ML estimates for materials that may not exist (not calculations)

[ML-HSE06+D3] monoclinic SnSbSeOF (C2/m): ε(0) = 43.3
[ML-r2SCAN+U] triclinic CaMgP2O7 (P-1): bulk modulus B0 = 83 GPa
[ML-DD-RSH-CAM] Ca4Sb2Te (Fd-3m), Te vacancy (remark: further charges may be stable): charge-state transition level (+1/0) referenced to the VBM = 1.69 eV
[ML-r2SCAN+D4] Y10AlRh3Se5 (I4/mmm): ΔHf = -1.41 eV per atom
[ML-HSE06 + SOC] junction between Al0.1875Ga0.8125As0.3125Sb0.6875 and Mg0.4375Hg0.5625Te, coherently strained to (110)-oriented InP (remark: this method failed a lab check): CBO (Hg0.5625Mg0.4375Te − Al0.1875Ga0.8125As0.3125Sb0.6875) = -0.41 eV
[ML-r2SCAN with HSE06 band edges] tetragonal ordered Cd0.5Zn0.5O (P-4m2), In_Zn defect, under the most favorable growth conditions for the defect (remark: further charges may be stable): defect formation energy with EF halfway between the VBM and CBM = -1.12 eV
[ML-HSE06 + SOC] junction between Ge0.9375Si0.0625 and Ga0.375In0.625P, coherently strained to (001)-oriented GaAs (remark: this method failed a lab check): VBO (Si0.0625Ge0.9375 − In0.625Ga0.375P) = 0.90 eV
[ML-r2SCAN+U] ZnW2O6 (Pmn21): ΔHf = -2.00 eV per atom
[ML-r2SCAN+rVV10] orthorhombic BaIn2As2 (Imm2): estimated band gap = 0.43 eV
[ML-r2SCAN+rVV10] P-31m CdAs2O6(10-10)/R-3c AlF3(01-12) junction (remark: this method failed a lab check): work of separation = 1.17 J m-2
[ML-DFT-r2SCAN] monoclinic Mn2V3O8 (C2/m), (11-3) surface plane: surface energy per unit area = 0.82 J m-2
[ML-DFT-r2SCAN] thallium in copper at 900 K: ΔG_seg (bulk → GB) = -0.72 eV
[ML-r2SCAN and r2SCAN+rVV10] PbBi2Te4 (R-3m): optical dielectric constant = 24.0
[ML-r2SCAN+rVV10] tetragonal ordered Rb0.8K0.2Cl (I4): electron band mass = 0.44 m₀
[ML-r2SCAN+rVV10] monoclinic TlBa2(OH)7 (C2/c), (111) surface plane: ionization energy = 5.37 eV
[ML-r2SCAN+rVV10] Na(110) coating on Na2O(111) (antifluorite structure) (remark: this method failed a lab check): work of separation = 0.27 J m-2
[ML-DFT-r2SCAN] Sr2AgGe (P21/m): estimated band gap = 0.00 eV
[ML-r2SCAN on a learned potential's paths] Rb6Li4Ag5As5 (Pbca), Rb migration by the interstitial mechanism, charge: 3, path: the easiest: activation energy for migration = 0.21 eV
[ML-DFT-HSE06] AgIn3As2Se2 (P-4m2), Sb on Se's site (remark: further charges may be stable): charge-state transition level (0/-1) referenced to the VBM = 0.53 eV
[ML-r2SCAN with HSE06 band edges] trigonal Cu2ScGaO4 (P-3m1), N_O defect (remark: further charges may be stable): charge-state transition level (0/-1) referenced to the VBM = 0.63 eV
[ML-r2SCAN+rVV10 with HSE06 band edges] Fm-3m ScN(100)/R-3m KLaO2(0001) heterostructure: VBO (ScN − KLaO2) = -0.41 eV
[ML-DFT-r2SCAN] GeC (Pa-3), (201) surface: surface energy per unit area = 1.20 J m-2
[ML-r2SCAN0] orthorhombic Na4Be6V2O13 (Cmce): ε(0) = 6.8
[ML-DFT-r2SCAN] Zr4SiN2 (Cmcm), neutral N vacancy, N-rich: energy of formation = 3.88 eV
[ML-DFT-r2SCAN] monoclinic ordered Zr0.5Ti1.5B2C (Cm): plasma frequency ωp = 3.64 eV
[ML-DFT-r2SCAN] interface between largely disordered NbPt and ZrO2 (remark: a learned potential made the glass): work per unit area to separate the interface without relaxation = 3.76 J m-2
[ML-r2SCAN+rVV10] a-SiYOxNy (Si:Y = 58:42, O:N = 33:67) (remark: a learned potential made the glass): E = 146 GPa
[ML-r2SCAN+rVV10] triclinic Fr4AlIn2H3F6 (P1): modulus of elasticity in shear = 7.5 GPa
[ML-r2SCAN+rVV10] a-In0.49Sn0.36Zr0.15O1.755 (remark: a learned potential made the glass): formation energy per atom = -2.07 eV per atom
[ML-r2SCAN with HSE06's shift] amorphous Ge27In73 (remark: a learned potential made the glass; this method failed a lab check): estimated Tauc-plot optical bandgap = 0.56 eV
[ML-r2SCAN+rVV10 with HSE06 band edges] F-43m CuCl(110) on Fd-3m MgIn2S4(100): VBO (CuCl − MgIn2S4) = 1.47 eV
[ML-r2SCAN+rVV10 with HSE06 band edges] Fm-3m Al(110) on Pm-3m TlCl(100) (remark: this method failed a lab check): barrier height ΦBn = 0.43 eV